Ca3MgBr8 [R-3m, #166], (10-17) surface plane by ML-r2SCAN+rVV10 -> surface energy 0.25 J/m²
Li4Sn2Bi5 [P2/m], (30-1) surface by ML-r2SCAN+rVV10 -> surface energy 0.44 J/m²
Ba2YAg5S6 [C2/m, #12], (10-1) surface plane by ML-r²SCAN -> surface energy 0.46 J/m²
Sc2CrCo3 [P6_3/mmc, #194], (10-13) surface plane by ML-r²SCAN -> surface energy 1.99 J/m²
Mn2Co3Ge [Cmmm], (100) surface by ML-r²SCAN -> surface energy 2.09 J/m²
Mg2In3 [Cmmm], (150) surface by ML-r2SCAN+rVV10 -> surface energy 0.66 J/m²
Ba2LaRuTa4O15 [P4/mbm, #127], (110) surface plane by ML-r²SCAN -> surface energy 1.25 J/m²
NaInSi2O6 pyroxene, (001) surface plane by ML-r²SCAN -> surface energy 1.26 J/m²
Cr7Ge [C2/m, #12], (100) surface plane by ML-r²SCAN -> surface energy 2.01 J/m²
Bi3Te [Pmm2, #25], (110) surface plane by ML-r2SCAN+rVV10 -> surface energy 0.38 J/m²
SrTa2Os2 [I4/mmm, #139], (101) surface plane by ML-RPBE -> surface energy 1.62 J/m²
La6Ir5 [Immm, #71], (001) surface plane by ML-r²SCAN -> surface energy 0.89 J/m²
TbThPd [P42/mcm], (112) surface by ML-r²SCAN -> surface energy 1.15 J/m²
Sc4Ir3Ru [P2, #3], (102) surface plane by ML-r²SCAN -> surface energy 2.19 J/m²
TiAlGa [P3_212, #153], (10-10) surface plane by ML-DFT-LDA -> surface energy 1.81 J/m²
Ta5Sn3C [P63/mcm], (10-10) surface by ML-r²SCAN -> surface energy 1.62 J/m²